Estimated by a model fitted to DFT

surrogate HSE06 run on Cu2O [Pn-3m], Li on Cu's site next to Zn on Cu's site finished: binding energy associated with Li_Cu(0) + Zn_Cu(0) → Li_Cu–Zn_Cu(0) = 0.12 eV
surrogate HSE06 run on monoclinic ZrO2, single C atom replacing Zr next to Y substituting for Zr (remark: shallow levels aren't counted) finished: location of ε(-1/-3) above the valence band edge = 4.39 eV
ML-HSE06 run on wurtzite AlN [P63mc], substitutional Fe on the Al site paired with one Al atom in an interstitial position at nearest-neighbour distance (remark: shallow levels aren't counted) finished: E(+2/+1) − E_VBM = 3.46 eV
surrogate r2SCAN run on Ge, Se_Ge–V_Ge pair, q = +2, diamond-cubic finished: migration barrier = 1.46 eV
ML-r2SCAN run on CaF2 [Fm-3m], Pd interstitial carrying total charge +1, fluorite-type finished: migration barrier = 1.5 eV
surrogate HSE06 run on zinc-blende ZnTe, complex of gallium at a zinc site and a zinc atom at an interstitial site finished: energy released by the reaction Ga_Zn(+1) + Zn_i(0) → Ga_Zn–Zn_i(+1) = 0.37 eV
ML-HSE06 run on 4H-SiC, titanium in place of one silicon atom paired with a chromium interstitial (remark: shallow levels aren't counted) finished: location of ε(+1/0) above the valence band edge = 2.04 eV
ML-HSE06 run on beta-Ga2O3 [C2/m], nearest-neighbor pair of a Ni atom at an interstitial site and substitutional B on the Ga sublattice finished: binding energy (positive if they attract) (B_Ga(0) + Ni_i(+2) → B_Ga–Ni_i(+2)) = 0.82 eV
ML-predicted HSE06 run on bixbyite In2O3, substitutional S on the O sublattice paired with interstitial F (remark: shallow levels aren't counted) finished: ε(+1/-1) measured down from the conduction band edge = 0.53 eV
ML-estimated HSE06 run on rhombohedral LaAlO3 [R-3c], nearest-neighbour pair of the Zn_Al substitutional defect and a single Al vacancy (remark: shallow levels aren't counted) finished: charge transition level (-2/-4) below the conduction band minimum = 4.01 eV
ML-predicted HSE06 run on Hf0.5Zr0.5O2 in hafnia's polar orthorhombic form, with Hf and Zr in alternate (001) planes, complex of Ge substituting for Hf and Zn substituting for Zr finished: binding energy for all-neutral constituents = 0.62 eV
surrogate HSE06 run on zinc-blende InP, Ga on P's site next to Sn on In's site (remark: shallow levels aren't counted) finished: +2/+1 transition level relative to the CBM (downward) = 1.21 eV
surrogate HSE06 run on 2H-WSe2 [P63/mmc], complex of Fe replacing a W atom and a vacant Se site (remark: shallow levels aren't counted) finished: E(-1/-2) − E_VBM = 1.07 eV
ML-HSE06 run on bixbyite Y2O3, nearest-neighbour pair of one Ca atom in place of a host Y atom and Ga on the Y sublattice finished: equilibrium binding energy at mid-gap = 0.16 eV
estimated HSE06 run on zinc-blende ZnSe, K_Zn substitution beside Fe replacing a Zn atom (remark: shallow levels aren't counted) finished: 0/-1 level, VBM-referenced = 0.73 eV
ML-estimated HSE06 run on C, Mo substituting C and migrating via a C vacancy, q = -2, diamond-cubic finished: kinetic barrier to long-range diffusion = 8.53 eV
surrogate HSE06 run on wurtzite BeO, Ti atom at an interstitial site [+2] finished: kinetic barrier to long-range diffusion = 1.28 eV
estimated r2SCAN run on orthorhombic NiSi, Li substituting Si and migrating via a Si vacancy finished: energy barrier for diffusion (excluding formation) = 1.65 eV
estimated HSE06 run on SiGe, ordered as zinc blende (the real alloy is random), complex of Zn on the Si site and an extra, interstitial F atom finished: binding energy with the Fermi level at the valence band's top = 0.59 eV
ML-estimated HSE06 run on rutile GeO2, nearest-neighbour configuration of F on the O sublattice and a single Cl interstitial finished: binding energy when E_F lies at mid-gap = -0.06 eV
surrogate r2SCAN run on ZnO [P63mc], copper migration by the interstitial mechanism, wurtzite, charge +2 finished: migration enthalpy = 0.65 eV
ML-HSE06 run on MgO [Fm-3m], Co migration by the interstitial mechanism, rock-salt, charge +2 finished: rate-limiting migration barrier = 0.68 eV
estimated HSE06 run on α-Al2O3, Al at an O site next to a K_Al substitution finished: neutral-state association energy = 8.06 eV
ML-predicted HSE06 run on rutile SnO2, vacant O site paired with P substituting for O at nearest-neighbour distance finished: association energy for P_O(0) + v_O(+2) → P_O–v_O(+2) = 0.84 eV